Properties predicted by machine learning for real and hypothetical materials (not calculations)

ML-r2SCAN, quasi-harmonic to first order gives Sc$_{16}$SiSb$_{15}$ (space group No. 217) a mean linear thermal expansion coefficient at room temperature from r2SCAN of 11.1 ppm/K. ML-r2SCAN+rVV10, quasi-harmonic to first order predicts that Li26AgIn9 (space group P63/mcm) has a mean linear thermal expansion coefficient at room temperature from r2SCAN of 26.8 ppm/K. ML-DFT (r2SCAN) gives Pd$_{3}$B (space group No. 221) an orientation-averaged linear expansion coefficient α(300 K) of 11.4 ppm/K. ML-r2SCAN, quasi-harmonic to first order predicts that Ca$_{2}$NiIr$_{4}$B$_{4}$ (space group No. 69) has a mean linear thermal expansion coefficient at room temperature from r2SCAN of 7.3 ppm/K.